At the ML-r2SCAN+rVV10 with HSE06 band edges level, R-3m NaInS2(10-14) on F-43m BeS(111)B shows a ΔEv (NaInS₂ relative to BeS) of -0.54 eV.
At the ML-r2SCAN+rVV10 level, Pm-3m KZnF3(100) on Fd-3m Ge(100), fit 3 (remark: this method failed a lab check) shows a work of separation (WoS) of 0.77 J/m^2.
According to ML-RPBE, the cubic Ga₃IO₄(110) surface [Fm-3m, no. 225] has an energy of adsorption of OH (GGA-RPBE) of 0.79 eV.
According to ML-r2SCAN+rVV10, a film of orthorhombic Al₄CO₄(110) on bcc Cr(110) (remark: this method failed a lab check) has a work of separation (WoS) of 1.95 J/m^2.